Rough figures, taken from calculations and perturbed at random.

Turning to the magnesium-yttrium pair (Mg(Ti)–Y(Ti)) in anatase titanium dioxide, the approximate DFT-r2SCAN metastable trap level E_t − E_v (2-/3-) amounts to 0.22 eV.
The predicted metastable trap level E_t − E_v (3+/2+) for the aluminum-vacancy pair (Al(Zn)–V(S)) in zincblende zinc sulfide, using approximate DFT-r2SCAN, is about 0.59 eV.
Note that the approximate DFT-HSE06 metastable trap level E_t − E_v (3+/2+) for the carbon-lithium pair (C(O)–Li(i)) in alpha-quartz silica (No. 154) (remark: the host may rearrange around C_O–Li_i(+3); C_O–Li_i(+3) may not be converged) is about 1.9 eV.
Checked the approximate DFT-HSE06 metastable trap level E_t − E_v (4+/3+) for N on O's site in HfSiO4 (I41/amd) and got about 1.35 eV.
If approximate DFT-r2SCAN is used for the tin-fluorine pair (Sn(Si)–F(i)) in silicon, the resulting metastable trap level E_t − E_v (0/-) is about 0.01 eV.
